ML estimates for known or invented materials:

Task: estimate the ML-r2SCAN with HSE06's shift result for non-crystalline Al2O3-TiO2-TeO2 (molar ratio 57.5:23.6:18.9) (remark: a learned potential made the glass; this method failed a lab check).
Answer: estimated Eg (Tauc) 4.17 eV

Task: estimate the ML-r2SCAN+rVV10 result for C6H14F4N2O2Zr (P-1).
Answer: mh 11.8 m_e